Estimates, from a fitted model

ML-estimated fundamental gap [eV]
KCu3O2 | 2.1
Ba2P2Se5 [P21] | 2.0
TiO0.08Se1.92 | 0.04
PrGdSe3 | 1.5
Mg4.96SnTe8Pb0.04 | 1.0
CuRbScSe3 | 1.0
AsSbIr | 0.9
Tl1.32Sn1.68O4 | 2.9
K2PbBr6 | 2.2
Rb2PtBr6 | 1.8
Cd0.03Cu2O2Se2Sr1.97Zn | 2.2
CdS0.73Se0.27 | 2.2
SbIn2S4 | 1.9
Zn0.95S0.8Ga0.05P0.2 | 2.8
Ba7Cd3Pb2O14 | 2.3
Co0.07TePb0.93 | 0.35
Cs1.94Rb0.06ZnGe3Te8 | 1.1
PIO | 2.9
CuInSe1.8S0.2 | 1.0
B2Pb2O5 [P4_12_12] | 3.7
K3Nb2AsS11 [Cc] | 2.1
RbNa(NH2)2 | 3.4
Na0.3Cs0.7Zn2BCl2O3 | 6.2
YAlAg2S4 | 2.4
K0.2Rb0.8TmF4 | 10.2
DyFe0.9Sc0.1O3 | 2.1
CaSn2Te2O9 | 4.0
SnAs2O7 | 4.1
Cr2TeSe6 | 0.62
Pt0.8V0.2SnSe | 0.43
K2Hg3S4 | 2.5
Si2.7C0.3N4 | 5.5